These calculated values have been blurred a little, so none is exact

α-gallium mononitride, Ga-site Al neighboring Ga-site Fe by approximate HSE -> acceptor level (0/-1) below Ec 0.54 eV
β-Si3N4 (P63/m), P on Si's site next to a vacancy of N by approximate HSE (remark: P_Si–v_N can rearrange into a lower defect) -> transition level (+2/0) below Ec 3.86 eV
hafnium zirconate (HfZrO4) (Pc), Hf-site Ga neighboring Hf-site Sc, atomically ordered alloy by approximate HSE (remark: the host may rearrange around Ga_Hf–Sc_Hf(+1); a lower state of Ga_Hf–Sc_Hf(+1) may be missing; the host may rearrange around Ga_Hf–Sc_Hf(0)) -> donor ionization energy (+1/0) 4.7 eV
2H-WSe2 (P63/mmc), P on Se's site next to Re on W's site by approximate HSE (remark: at or just beyond a band edge in HSE06) -> acceptor level (0/-1) below Ec 0.07 eV
alpha-Al2O3 (R-3c), N on O's site by approximate HSE (remark: N_O(+4) may not be converged) -> transition level (+4/+3) below Ec 7.84 eV
monoclinic hafnium dioxide, Hf-site La neighboring Hf-site W by approximate HSE -> double donor level (+2/+1) below Ec 5.1 eV
2H-aluminium nitride, Al-site Hf neighboring a native N interstitial by approximate HSE -> double donor level (+2/+1) below Ec 5.44 eV
elemental silicon-I, Ga on a lattice site neighboring C in an interstitial position by approximate HSE (remark: the host may rearrange around Ga_Si–C_i(+1)) -> donor ionization energy (+1/0) 1.14 eV
cubic Y2O3 (Ia-3), Hf on Y's site next to Zr on Y's site by approximate HSE (remark: at or just beyond a band edge in HSE06) -> double acceptor level (-1/-2) below Ec -0.26 eV
diamond-cubic germanium (Fd-3m), N on a lattice site neighboring Sn on a lattice site by approximate HSE -> acceptor level (0/-1) below Ec 0.28 eV
4H-carborundum, Si-site Sc neighboring a vacancy on the C sublattice by approximate HSE -> donor ionization energy (+1/0) 1.68 eV
rhombohedral lanthanum aluminum oxide, Al-site Si neighboring a vacancy on the O sublattice by approximate HSE -> triple donor level (+3/+2) below Ec 1.63 eV
hexagonal lanthanum(III) oxide, La-site Hf by approximate HSE -> transition level (+1/-1) below Ec 0.51 eV
alpha-quartz silicon(IV) oxide, Si-site B neighboring F in an interstitial position by approximate HSE (remark: B_Si–F_i(-2) is lower with its parts further apart; B_Si–F_i can rearrange into a lower defect) -> double acceptor level (-1/-2) below Ec 3.84 eV